Estimates, from a fitted model

For each compound: ML-estimated ionisation energy [electronvolts]; ML-estimated band gap [electron-volts]; ML-estimated incompressibility [GPa]; ML-estimated mean atomic volume [Å³]; ML-estimated Debye temperature [K]
Li3Bi2I9: 6.56 1.84 15.3 36.2 131
sodium oxide (Na4O3) (P21/m, no. 11): 3.73 3.20 49.5 13.63 442
calcium vanadium lead oxide (CaV2PbO8): 8.21 2.45 89 13.42 354
CdH6Br3NO: 7.06 4.10 17.7 15.13 197
magnesium potassium tin sulfide (MgK2SnS4): 6.15 3.04 22.5 26.0 232
InK3Sb2: 3.06 0.89 18.1 37.7 168
Ar0.7Bi0.3: 6.75 2.81 10.0 36.5 96.4
SrO0.9Te0.1: 4.19 4.08 79 19.22 356